Surrogate-model predictions

[estimated HSE06] beta-silicon nitride, oxygen–sodium complex (O_i–Na_i) (remark: shallow levels aren't counted): (+/−) CTL above the VBM = 1.73 eV